Surrogate-model predictions for possibly hypothetical materials

With ML-r2SCAN, we obtain for BaCr2Cd3Co9S16 (#115) an estimated band-gap energy of 0.0 eV.

With ML-r2SCAN, we obtain for Th3Co7Be2 (P63/mmc) an estimated band-gap energy of 0.0 eV.

With ML-r2SCAN, we obtain for Rh5CuAl4 (P4/mmm) an estimated band-gap energy of 0.0 eV.

Calculations on Sc3Zn4Si2 (#189) with ML-r2SCAN yield an estimated band-gap energy of 0.0 eV.

Calculations on ErCu(TeS3)2Br (#14) with ML-r²SCAN+U (remark: 4f levels left out) yield an estimated band-gap energy of 0.8 eV.

Calculations on In2Al3N5 (#36) with ML-r²SCANh yield an estimated band-gap energy of 3.0 eV.

Calculations on VHfN2 (#166) with ML-r2SCAN yield an estimated band-gap energy of 0.0 eV.

With ML-r²SCAN+rVV10, we obtain for C2H4Ba2F2O6S2 (#14) an estimated band-gap energy of 6.5 eV.

Calculations on YbCu3B2 (#147) with ML-r2SCAN yield an estimated band-gap energy of 0.0 eV.

With ML-r2SCAN, we obtain for La6SnGe2 (Immm) an estimated band-gap energy of 0.0 eV.

With ML-r2SCAN, we obtain for La4Sc3Al12Pt6 (#65) an estimated band-gap energy of 0.0 eV.

Calculations on SrW5Si3 (#139) with ML-r2SCAN yield an estimated band-gap energy of 0.0 eV.